Estimates from a network trained on simulations for real and hypothetical materials:

With ML-DFT-r2SCAN, we obtain for monoclinic Sc3Hf3N5 (space group Cm, No. 8) a vt of 4.05 km/s. Calculations on monoclinic Hf2V5Ni3 (space group P2_1/m, No. 11) with ML-DFT-r2SCAN yield a vt of 2.63 km/s. With ML-DFT-r2SCAN, we obtain for monoclinic Rh2Si3Bi (space group P2/m, No. 10) a vt of 2.46 km/s. Calculations on monoclinic Mn3Cr2Cd5Pd10 (space group P2/m, No. 10) with ML-DFT-r2SCAN yield a vt of 2.24 km/s. Calculations on monoclinic Zr4VO5 (space group C2/m, No. 12) with ML-DFT-r2SCAN yield a vt of 3.96 km/s. With ML-DFT-r2SCAN, we obtain for V5Fe4Mn (space group P4/mmm) a vt of 3.67 km/s. With ML-DFT-r2SCAN, we obtain for hexagonal ZrV3S6 (space group P6_322, No. 182) a vt of 3.76 km/s. With ML-DFT-r2SCAN, we obtain for cubic LaBaAgGa (space group F-43m, No. 216) a vt of 1.56 km/s. Calculations on cubic SrBi3 (space group Pm-3m, No. 221) with ML-r2SCAN+rVV10 yield a vt of 1.197 km/s. Calculations on Ca4SnSb3 (space group P3m1) with ML-DFT-r2SCAN yield a vt of 2.06 km/s. Calculations on CuAl2Sb2 (space group P63/mmc) with ML-r2SCAN+rVV10 yield a vt of 2.14 km/s. With ML-DFT-r2SCAN, we obtain for tetragonal LaSr4Zn (space group P4/mmm, No. 123) a vt of 1.81 km/s. Calculations on triclinic AuV(SO4)2 (space group P-1, No. 2) with ML-DFT-r2SCAN yield a vt of 2.23 km/s. With ML-r2SCAN+U, we obtain for CdMgZnF6 (space group P-31c) a vt of 2.68 km/s. Calculations on orthorhombic vanadyl arsenate (VO(AsO4)) (space group Pnma, No. 62) with ML-DFT-r2SCAN yield a vt of 3.09 km/s. Calculations on Pd4In3 (space group R-3) with ML-DFT-r2SCAN yield a vt of 1.49 km/s. With ML-DFT-r2SCAN, we obtain for orthorhombic Sr4La3NiHg2Ru (space group Amm2, No. 38) a vt of 1.53 km/s. Calculations on ZnHfF6 (space group R-3) with ML-DFT-r2SCAN yield a vt of 2.18 km/s. With ML-r2SCAN+rVV10, we obtain for CoNb2S6 (space group C2/m) a vt of 2.50 km/s. With ML-DFT-r2SCAN, we obtain for tetragonal ScHfP2 (space group P4/mmm, No. 123) a vt of 3.65 km/s. Calculations on tetragonal PdNiSb4 (space group I-4, No. 82) with ML-DFT-r2SCAN yield a vt of 2.14 km/s. With ML-DFT-r2SCAN, we obtain for tetragonal Zr2TiNi2 (space group P4/mbm, No. 127) a vt of 2.35 km/s. With ML-DFT-r2SCAN, we obtain for orthorhombic CsEu3Cd12FePd3 (space group Cmcm, No. 63) a vt of 1.49 km/s. With ML-DFT-r2SCAN, we obtain for hexagonal In2Co3Al (space group P6_3/mmc, No. 194) a vt of 2.63 km/s.